* KTa0.25Sb0.75O3/Ba0.5Pb0.5TiO3 on SrSnO3(001): an ML model of a dielectric-dependent hybrid + SOC (remark: this method failed a lab check) conduction-band offset (second layer minus the first layer) 1.0 eV
* tetragonal Fe₄Ni₅Zn(121) surface in P4/m: ML-r²SCAN workfunction 4.9 eV
* bilayer of MnS: ML-r2SCAN+rVV10 (remark: this method failed a lab check) work of separation 0.38 J/m²
* glassy As₀.₄₈Te₀.₃₅Na₀.₁₇: ML-r²SCAN (remark: a learned potential made the glass) total dielectric constant (electronic + ionic) 21
* Zn14Sn8Hg2P16SeS7 in P21/c: ML-HSE predicted energy gap 1.5 eV
* monoclinic LiAgSiTe₃ in Cc: ML-r2SCAN+rVV10 formation energy per atom -0.3 eV atom⁻¹
* rhombohedral USc₇Cl₁₂ in R3̄: ML-r²SCAN shear elastic modulus 17 GPa
* Os (0001) on orthorhombic perovskite-structured CaTiO₃ (100): ML-r2SCAN+rVV10 (remark: this method failed a lab check) work of separation 1.3 J/m²
* 1L Bi₂Te₃/Ta₂Se interface: ML-r2SCAN+rVV10 work of separation without relaxation 0.3 J/m²
* monoclinic Zn₂ScTi₂TaO₁₀ in P2₁/c: ML-r²SCAN CBM effective mass 2.2 m_0
* V₃Pd/In₂AsP (001) interface: ML-r2SCAN with HSE06 band edges (remark: this method failed a lab check) electron Schottky barrier 0.0 eV
* trigonal BaSr₂Y₂Sc₄Se₁₂ in P3̄m1: ML-r²SCAN m_h* 0.6 m_0